Machine-learning estimates, not calculations

Compound, Method, Remark, Result
F-43m GaN(110) on C2/c SrAl4O7(001), surrogate r2SCAN+rVV10, -, work of interfacial separation 1.4 J m⁻²
LaNi2(110) (Fd-3m) grown on Pt(100) (Fm-3m), surrogate r2SCAN+rVV10, -, work of interfacial separation 4.5 J m⁻²
V3Sb(110) (Pm-3n) grown on C(110) (Fd-3m), surrogate r2SCAN+rVV10, this method failed a lab check: work of separation, work of interfacial separation 6 J m⁻²
I4/mmm Hf3Te2(001) on Fd-3m Bi2Ir2O7(100), surrogate r2SCAN+rVV10, -, work of interfacial separation 0.6 J m⁻²
TmIn3(110) (Pm-3m) grown on CuAlSe2(110) (I-42d), surrogate r2SCAN+rVV10, this method failed a lab check: work of separation, work of interfacial separation 1.2 J m⁻²
TiAl(001) (P4/mmm) grown on NaYS2(0001) (R-3m), surrogate r2SCAN+rVV10, this method failed a lab check: work of separation, work of interfacial separation 0.3 J m⁻²
WP2(010) (Cmc21) grown on AuZn(100) (Pm-3m), surrogate r2SCAN+rVV10, -, work of interfacial separation 2 J m⁻²
Pnma NiSi(001) on P4/mbm RbAlF4(001), surrogate r2SCAN+rVV10, this method failed a lab check: work of separation, work of interfacial separation 0.2 J m⁻²
LuIr2(111) (Fd-3m) grown on VRh3(100) (Pm-3m), surrogate r2SCAN+rVV10, -, work of interfacial separation 5 J m⁻²
Ti(0001) (P63/mmc) grown on BiCuS2(001) (Pnma), surrogate r2SCAN+rVV10, this method failed a lab check: work of separation, work of interfacial separation 3.6 J m⁻²
K(110) on a RuB2(210) substrate, surrogate r2SCAN+rVV10, "this method has passed no lab check, and failed one on pairs that react", work of separation (WoS) 1.4 J m⁻²
Pm-3m MgPd(110) on Pnma LaFeO3(100), surrogate r2SCAN+rVV10, this method failed a lab check: work of separation, work of interfacial separation 1.7 J m⁻²
Y(0001) on a CaWO4(001) substrate, surrogate r2SCAN+rVV10, this method failed a lab check: a work of adhesion's change between two substrates, work of separation (WoS) 1.7 J m⁻²
K2Pt(111) (Fm-3m) grown on Te4O9(0001) (R-3), surrogate r2SCAN+rVV10, -, work of interfacial separation 1 J m⁻²
Cmce CoGe2(110) on P63/mmc GaS(0001), surrogate r2SCAN+rVV10, this method failed a lab check: work of separation, work of interfacial separation 0.6 J m⁻²
Pm-3m PdCu3(110) on Pm-3n Nb3Sn(110), surrogate r2SCAN+rVV10, -, work of interfacial separation 4.4 J m⁻²